{"compound": "rhombohedral Li4Ba3CrO8", "space_group": "#166", "method": "ML-r²SCAN", "effective mass of holes [m₀]": 2.34}
{"compound": "monoclinic C5H4O2K2", "space_group": "#4", "method": "ML-r2SCAN+rVV10", "effective mass of holes [m₀]": 10.0}
{"compound": "orthorhombic PbMg15Se8S8", "space_group": "#42", "method": "ML-r2SCAN+rVV10", "effective mass of holes [m₀]": 1.12}
{"compound": "AgCd2BO4", "space_group": "R-3m", "method": "ML-r²SCAN", "effective mass of holes [m₀]": 1.75}
{"compound": "monoclinic Pb6H4N2O", "space_group": "#14", "method": "ML-r2SCAN+rVV10", "effective mass of holes [m₀]": 0.84}
{"compound": "monoclinic SrCrPO5", "space_group": "#15", "method": "ML-r2SCAN+U", "effective mass of holes [m₀]": 4.4}
{"compound": "triclinic Ca3CrO5", "space_group": "#2", "method": "ML-r2SCAN+U", "effective mass of holes [m₀]": 8.7}
{"compound": "triclinic CaMnNiMoO6", "space_group": "#2", "method": "ML-r2SCAN+U", "effective mass of holes [m₀]": 7.3}